Approximate values from a learned model for possibly hypothetical materials

* In2PtSn6 in P4_2/mnm, #136, migration of the Sn interstitial, path: the easiest: ML-r2SCAN on a learned potential's paths migration energy barrier 0.20 eV
* calcium metavanadate in C2/m, #12, Ca vacancy migration, ion charge: 2, path: the easiest: ML-HSE06 on a learned potential's paths migration energy barrier 1.12 eV
* PtTe7Se32 in P1, Se migration by the interstitial mechanism, path: the easiest: ML-r2SCAN+rVV10 on a learned potential's paths migration energy barrier 0.58 eV
* KOH·H2O in P2_1/c, #14, H vacancy migration, ion charge: 2, path: the easiest: ML-r2SCAN on a learned potential's paths migration energy barrier 0.37 eV
* NiY4S3 in R-3m, #166, S vacancy migration, path: the easiest: ML-r2SCAN on a learned potential's paths migration energy barrier 2.54 eV
* CdS in F-43m, Cd migration by the vacancy mechanism, charge: 2, path: the easiest: ML-r2SCAN on a learned potential's paths migration energy barrier 0.91 eV
* Sr2OS in I-42d, #122, migration of the Sr interstitial, ion charge: 2, path: the easiest: ML-r2SCAN on a learned potential's paths migration energy barrier 0.57 eV
* HfU2N in Immm, #71, migration of the N interstitial, path: the easiest: ML-r2SCAN on a learned potential's paths migration energy barrier 1.18 eV
* Mn2B2O7 in Fd-3m, #227, O vacancy migration, ion charge: -2, path: the easiest: ML-r2SCAN+U on a learned potential's paths migration energy barrier 1.30 eV
* Ru2RhO6 in P4_2/mnm, #136, O vacancy migration, path: the easiest: ML-r2SCAN on a learned potential's paths migration energy barrier 1.98 eV
* Ni5Sb3F in I4/mcm, #140, migration of the F interstitial, ion charge: -1, path: the easiest: ML-HSE06 on a learned potential's paths migration energy barrier 0.59 eV
* InP in F-43m, In migration by the vacancy mechanism, charge: 3, path: the easiest: ML-r2SCAN+rVV10 on a learned potential's paths migration energy barrier 1.58 eV